Estimated by a model fitted to DFT

Calculations on a WS2(0001)/B6As(01-12) stack with estimated r2SCAN+rVV10 yield a separation work of 0.84 J/m2.